Y4SnTe2Se2 (C2/m) by ML-r²SCAN+rVV10 => E<sub>form</sub> -1.69 eV per atom